Approximate values: calculated results with some random noise added.

The short answer is that the approximate DFT (r2SCAN) solute–vacancy binding energy Eb (Eb > 0 for attraction) for the molybdenum–vacancy pair moving on the silver sublattice in Ag is 0.03 eV.
In approximate DFT (r2SCAN), the segregation energy normalized by the number of defects associated with the Σ17(410) Cu GB with S_Cu at the tight site is about -0.85 eV.
Note that the approximate DFT (r2SCAN) maximum E_saddle among steps that move the dopant for the nitrogen–vacancy pair moving on the oxygen sublattice in tetragonal SnO (charge state -1) (remark: In r2SCAN, at the highest saddle, a mostly filled level lies 0.15 eV above the host's conduction edge, so with that method's gap the defect may not hold this charge there) is about 1.8 eV.
Our approximate r²SCAN (VASP, relaxed) estimate of the impurity segregation energy from the bulk for phosphorus incorporated on the silicon site surrounded by 2 Ti, 2 Ge and 1 Si (plane 1, site 2) in sample 16 of Si0.5Ge0.5 contacted with amorphous Ti0.50(Si,Ge)0.50 is about -0.8 eV.
What does approximate DFT (r2SCAN) give for the rigid work of separation of the interface between crystalline HfNbN2 and amorphous hafnium oxide, with 2 interfacial O atoms per nm² (remark: a learned potential made the glass)? about 4.2 J/m².
Approximate hybrid DFT (HSE06) puts the Eb (isolated defects minus complex) for P_N (q = +1) + Sc_Ga (q = 0) ⇌ (P_N-Sc_Ga) (q = +1) for the complex formed by a scandium substitutional on gallium and a phosphorus substitutional on nitrogen in GaN at about 0.07 eV.
[approximate dielectric-dependent hybrid + spin-orbit coupling] The Ev(first layer) - Ev(second layer) for the LaSc0.25In0.75O3/SrHf0.75Sn0.25O3 heterojunction grown on SrHf0.75Sn0.25O3(001) is about 0.98 eV.
Within approximate r²SCAN+rVV10 with HSE06 band edges, the Ec(top layer) - Ec(bottom layer) for a vertical cadmium iodide/hafnium diselenide heterostructure of monolayers comes to about 1.27 eV.
Property: Ev(bottom layer) - Ev(top layer); system: PdSe2 on PtSSe (remark: this method failed a lab check: barrier for holes); approximate r²SCAN+rVV10 with HSE06 band edges value: about -0.09 eV.
Applied to Zn in place of Ge or Si at the interface of Ge on Si0.25Ge0.75(001) (1.59×10¹⁴ per cm²) (remark: the alloy is an ordered stand-in), approximate DFT (r2SCAN) gives the energy at the Si site in the sixth atomic layer of Si0.25Ge0.75 relative to the main interface site as about 0.19 eV.
The approximate r²SCAN+rVV10 with HSE06 band edges value of the hole barrier height for single-layer tin monoxide on a zirconium nitride (100) electrode (remark: this method failed a lab check: a barrier's change between two contacts, against spectra) is 3.27 eV.
